According to ML-r2SCAN, Mg6RuGa2 [P-62m] has an elastic constant (C13) of 37 GPa. At the ML-r2SCAN level, RhCu5Al6 [Immm] shows an elastic constant (C13) of 108 GPa.